Estimates for ideal, clean interfaces

formula	theory	remark	work of separation W_sep [J/m²]
holmium nitride (100) [Fm3̄m] on top of lutetium titanate (110) [Fd3̄m]	ML-r²SCAN+rVV10	-	1.18
nickel subsulfide (101̄1) [R32] on top of beryllium telluride (100) [F4̄3m]	ML-r²SCAN+rVV10	this method failed a lab check: work of separation	1.29